## (10-10) Sr3InN3 surface in P6_3/m, from the bulk band edges
ML-HSE06 hybrid DFT results
ionization potential: 3.62 eV

## Be2BPN4 in Pc, (010) surface, from the bulk band edges
ML-HSE06 hybrid DFT results
ionization potential: 7.60 eV

## (112) C9H10Br2O surface in P-1, from the bulk band edges
ML-r2SCAN meta-GGA results
ionization potential: 5.92 eV

## CoS2O6F2 in P-3, (10-10) surface, from the bulk band edges
ML-HSE06 hybrid DFT results
ionization potential: 9.06 eV

## (001) Fe13Ti7O30 surface in P1, from the bulk band edges
ML-HSE06 hybrid DFT results
ionization potential: 5.12 eV

## Y3CuO5 in R-3, (0001) surface, from the bulk band edges
ML-r2SCAN meta-GGA results
ionization potential: 4.63 eV

## (01-12) Sb7O10 surface in R32, from the bulk band edges
ML-HSE06 hybrid DFT results
ionization potential: 5.71 eV

## (11-1) PuMo2O8 surface in C2/c, from the bulk band edges
ML-HSE06 hybrid DFT results
ionization potential: 9.17 eV

## (10-12) Li2HfN2 surface in P6_3mc, from the bulk band edges
ML-r2SCAN meta-GGA results
ionization potential: 3.61 eV

## (110) RbErSiS4 surface in P2_12_12_1, from the bulk band edges
ML-HSE06 hybrid DFT results
remark: 4f levels left out
ionization potential: 6.60 eV

## (1-10) BeTi16V7O40 surface in P1, from the bulk band edges
ML-HSE06 hybrid DFT results
ionization potential: 4.47 eV

## (0001) NaFe(SeO3)2 surface in P-3m1, from the bulk band edges
ML-r2SCAN meta-GGA results
ionization potential: 5.36 eV

## (11-20) Al2Se3 surface in R-3c, from the bulk band edges
ML-r2SCAN+rVV10 results
ionization potential: 6.42 eV

## (001) VSb(AuO4)2 surface in P2_1/m, from the bulk band edges
ML-HSE06 hybrid DFT results
ionization potential: 8.76 eV

## C20H22O6 in C2, (10-1) surface, from the bulk band edges
ML-HSE06 hybrid DFT results
ionization potential: 6.16 eV

## SrGa2SiTe4 in I222, (001) surface, from the bulk band edges
ML-HSE06 hybrid DFT results
ionization potential: 4.42 eV

## PdSi3P4 in I-42m, (102) surface, from the bulk band edges
ML-r2SCAN meta-GGA results
ionization potential: 5.30 eV

## (100) Ba3LaP3 surface in P2_13, from the bulk band edges
ML-r2SCAN+rVV10 results
ionization potential: 3.06 eV

## (2-1-12) SrYPuO6 surface in P-31c, from the bulk band edges
ML-r2SCAN meta-GGA results
ionization potential: 6.55 eV

## MnFe2O4 in Fd-3m, (100) surface, from the bulk band edges
ML-r2SCAN meta-GGA results
ionization potential: 4.97 eV

## ZnCdS2 in P-4m2, (111) surface, from the bulk band edges
ML-r2SCAN meta-GGA results
ionization potential: 6.28 eV

## (001) KCO2N3 surface in P2_1/c, from the bulk band edges
ML-HSE06 hybrid DFT results
ionization potential: 7.22 eV

## (111) Mn3ScO6 surface in Ibca, from the bulk band edges
ML-HSE06 hybrid DFT results
ionization potential: 6.57 eV

## (10-11) LiCdGaO3 surface in R-3m, from the bulk band edges
ML-HSE06 hybrid DFT results
ionization potential: 6.65 eV

## (10-1) Bi2Te3 surface in P2_1/m, from the bulk band edges
ML-r2SCAN+rVV10 results
ionization potential: 5.18 eV

## Li2FeSiO4 in Pmn21, (110) surface, from the bulk band edges
ML-HSE06 hybrid DFT results
ionization potential: 4.60 eV

## (011) RaOs2F12 surface in P-1, from the bulk band edges
ML-r2SCAN+rVV10 results
ionization potential: 8.47 eV

## (01-11) Na2NpF6 surface in P321, from the bulk band edges
ML-r2SCAN+U+rVV10 results
ionization potential: 7.17 eV

## (2-1-13) Sr2PdTiO6 surface in R-3, from the bulk band edges
ML-r2SCAN meta-GGA results
ionization potential: 6.38 eV

## Sr2Nb2O7 in P21, (100) surface, from the bulk band edges
ML-r2SCAN meta-GGA results
ionization potential: 6.18 eV

## (110) KBiP2Se7 surface in P2_1/c, from the bulk band edges
ML-HSE06 hybrid DFT results
ionization potential: 5.95 eV

## Ba4ReO6 in R-3c, (0001) surface, from the bulk band edges
ML-r2SCAN meta-GGA results
ionization potential: 2.01 eV